Machine-learning estimates, not calculations

Q: What does ML-r2SCAN+rVV10 give for rhombohedral Ba3Nb2O8(0001) with a 4H SiC(0001)A overlayer?
A: The W_sep is 2.2 J/m2.

Task: estimate the ML-r2SCAN+rVV10 result for CsCl-type NdHg(111) with a hexagonal La10Si8O3(10-10) overlayer.
Answer: W_sep 1.8 J/m2

Task: estimate the ML-r2SCAN+rVV10 result for Fm-3m TaC(100) on I4/mcm Hf2Si(101).
Answer: W_sep 3.2 J/m2

Task: estimate the ML-r2SCAN+rVV10 result for fcc Cu(110) with a cubic Co2MnGa(111) overlayer.
Answer: W_sep 3.9 J/m2

Q: What does ML-r2SCAN+rVV10 give for double perovskite Ca3WO6(010) with an orthorhombic LaInO3(100) overlayer?
A: The W_sep is 2.6 J/m2.

Task: estimate the ML-r2SCAN+rVV10 result for orthorhombic MgGeN2(100) with a L12 Ni3Si(100) overlayer (remark: this method failed a lab check: work of separation).
Answer: W_sep 2.7 J/m2

Task: estimate the ML-r2SCAN+rVV10 result for antifluorite Mg2Si(110) with a Heusler Co2MnGe(110) overlayer (remark: this method failed a lab check: work of separation).
Answer: W_sep 2.4 J/m2

Q: What does ML-r2SCAN+rVV10 give for fluorite-type PtIn2(110) with an orthorhombic FeAl6(100) overlayer?
A: The W_sep is 2.1 J/m2.